Learned estimates of DFT results for possibly hypothetical materials (not simulated directly)

silica(101) (α-cristobalite type)–lead(001) interface | ML-r2SCAN+rVV10 with HSE06 band edges | electron barrier 3.37 eV
antifluorite-type lithium oxide (111)–cadmium(0001) interface | ML-r2SCAN+rVV10 with HSE06 band edges | electron barrier 4.73 eV
germanium dioxide (110) (rutile type)–indium(101) interface | ML-r2SCAN+rVV10 with HSE06 band edges | electron barrier 0.42 eV
M′-fergusonite-type yttrium tantalate (010)–strontium(111) interface | ML-r2SCAN+rVV10 with HSE06 band edges | electron barrier 0.63 eV
rock salt-type calcium oxide (110)–tantalum(110) interface | ML-r2SCAN+rVV10 with HSE06 band edges | electron barrier 1.19 eV
spinel-type magnesium aluminate (001)–copper(001) interface | ML-r2SCAN+rVV10 with HSE06 band edges | electron barrier 3.08 eV
rock salt-type calcium oxide (001)–ruthenium(0001) interface | ML-r2SCAN+rVV10 with HSE06 band edges | electron barrier 2.78 eV
zircon-type zirconium silicate (101)–magnesium(0001) interface | ML-r2SCAN+rVV10 with HSE06 band edges | electron barrier 1.73 eV
Ir(001) on SrMoO4(112) (scheelite structure) | ML-r2SCAN+rVV10 with HSE06 band edges | electron barrier 1.53 eV
rock salt-type lithium chloride (001)–zirconium(0001) interface | ML-r2SCAN+rVV10 with HSE06 band edges | electron barrier 2.83 eV
molybdite-type molybdenum trioxide (100)–tungsten(110) interface | ML-r2SCAN+rVV10 with HSE06 band edges | electron barrier 0.35 eV
Zr-terminated orthorhombic perovskite-type calcium zirconate (010)–nickel(111) interface | ML-r2SCAN+rVV10 with HSE06 band edges | electron barrier 2.45 eV
wolframite-type zinc tungstate (010)–lead(001) interface | ML-r2SCAN+rVV10 with HSE06 band edges | electron barrier 0.48 eV
trigonal boria-type boron oxide (01−11)–scandium trialuminide (111) interface | ML-r2SCAN+rVV10 with HSE06 band edges | electron barrier 2.92 eV
scheelite-type calcium tungstate (112)–iron(110) interface | ML-r2SCAN+rVV10 with HSE06 band edges | electron barrier 1.21 eV
rock salt-type sodium chloride (110)–chromium(110) interface | ML-r2SCAN+rVV10 with HSE06 band edges | electron barrier 1.68 eV